Machine-learning estimates for known or invented materials (not calculations).

We ran ML-DD-r²SCANH with spin-orbit coupling on K2Ca2O3 [P21/m, no. 11] and found that its lowest direct band-to-band transition energy minus band gap in DD-r2SCANH is 0.02 eV.
We ran ML-DD-r²SCANH with spin-orbit coupling on NaLaSi(CN2)4 [I-4, no. 82] and found that its lowest direct band-to-band transition energy minus band gap in DD-r2SCANH is 0.09 eV.
We ran ML-DD-r²SCANH with spin-orbit coupling on Rb4SCl2 [Cmmm] and found that its lowest direct band-to-band transition energy minus band gap in DD-r2SCANH is 0.09 eV.
When In2Cu2Te2SeS [I212121, no. 24] is calculated with ML-DD-r²SCANH with spin-orbit coupling, the lowest direct band-to-band transition energy minus band gap in DD-r2SCANH is 0.00 eV.
We ran ML-DD-r²SCANH with spin-orbit coupling on Na2ZnPbSn4 [Cc] and found that its lowest direct band-to-band transition energy minus band gap in DD-r2SCANH is 0.19 eV.
When PdHfF6 [R-3, no. 148] is calculated with ML-DD-r²SCANH, the lowest direct band-to-band transition energy minus band gap in DD-r2SCANH is 0.01 eV.
We ran ML-DD-r²SCANH with spin-orbit coupling on KSb3O4Br2 [Amm2, no. 38] and found that its lowest direct band-to-band transition energy minus band gap in DD-r2SCANH is 0.26 eV.
We ran ML-DD-r²SCANH with spin-orbit coupling on Li5Y2Sc3S10 [P-1, no. 2] and found that its lowest direct band-to-band transition energy minus band gap in DD-r2SCANH is 0.17 eV.
When Ag4CrI5 [P4/n, no. 85] is calculated with ML-DD-r²SCANH with spin-orbit coupling, the lowest direct band-to-band transition energy minus band gap in DD-r2SCANH is 0.03 eV.
We ran ML-DD-r²SCANH with spin-orbit coupling on Cs6Sb3IrO12 [Cmc21] and found that its lowest direct band-to-band transition energy minus band gap in DD-r2SCANH is 0.02 eV.
We ran ML-DD-r²SCANH with spin-orbit coupling on AgIn5Se4S4 [Cmm2] and found that its lowest direct band-to-band transition energy minus band gap in DD-r2SCANH is 0.00 eV.
When Fr2Pb2O3 [C2/m] is calculated with ML-DD-r²SCANH with spin-orbit coupling, the lowest direct band-to-band transition energy minus band gap in DD-r2SCANH is 0.06 eV.
When Na2Zn3Fe12Ru2O35 [P1, no. 1] is calculated with ML-DD-r²SCANH with spin-orbit coupling, the lowest direct band-to-band transition energy minus band gap in DD-r2SCANH is 0.05 eV.
When RbLaSi(CS2)4 [I-4, no. 82] is calculated with ML-DD-r²SCANH with spin-orbit coupling, the lowest direct band-to-band transition energy minus band gap in DD-r2SCANH is 0.03 eV.
When Dy2O2Se [P63/mmc, no. 194] is calculated with ML-DD-r²SCANH (remark: 4f levels left out), the lowest direct band-to-band transition energy minus band gap in DD-r2SCANH is 0.18 eV.
We ran ML-DD-r²SCANH with spin-orbit coupling on Rb3BiAs6Se12 [P-3] and found that its lowest direct band-to-band transition energy minus band gap in DD-r2SCANH is 0.15 eV.
When Ba3Al3NbSi2O14 [P321] is calculated with ML-DD-r²SCANH with spin-orbit coupling, the lowest direct band-to-band transition energy minus band gap in DD-r2SCANH is 0.06 eV.
We ran ML-DD-r²SCANH with spin-orbit coupling on La4ZnO9 [Pnna, no. 52] and found that its lowest direct band-to-band transition energy minus band gap in DD-r2SCANH is 0.04 eV.
When Mg2HgBe2Se5 [I-4m2] is calculated with ML-DD-r²SCANH with spin-orbit coupling, the lowest direct band-to-band transition energy minus band gap in DD-r2SCANH is 0.00 eV.
When RbCsF2 [P63/mmc] is calculated with ML-DD-r²SCANH with spin-orbit coupling, the lowest direct band-to-band transition energy minus band gap in DD-r2SCANH is 0.01 eV.
When MgLu2O4 [Imma, no. 74] is calculated with ML-DD-r²SCANH with spin-orbit coupling, the lowest direct band-to-band transition energy minus band gap in DD-r2SCANH is 0.01 eV.
We ran ML-DD-r²SCANH with spin-orbit coupling on Cu5Be2Si2BS10 [I-4, no. 82] and found that its lowest direct band-to-band transition energy minus band gap in DD-r2SCANH is 0.05 eV.
When La3Ga5O12 [Ia-3d, no. 230] is calculated with ML-DD-r²SCANH with spin-orbit coupling, the lowest direct band-to-band transition energy minus band gap in DD-r2SCANH is 0.00 eV.
We ran ML-DD-r²SCANH with spin-orbit coupling on RaSm2Hf2TlF17 [Fmm2, no. 42] (remark: 4f levels left out) and found that its lowest direct band-to-band transition energy minus band gap in DD-r2SCANH is 0.04 eV.